Estimated by a model fitted to DFT

a cubic TiRu(100)/hexagonal SrCuAs(10-10) junction was studied in ML-r2SCAN+rVV10 (remark: this method failed a lab check: work of separation), where its interface separation energy equals 2.01 J/m2.
Within ML-r2SCAN+rVV10, Pm-3m ThTe(111) on Fd-3m PrMg2(111) is found to have an interface separation energy of 1.73 J/m2.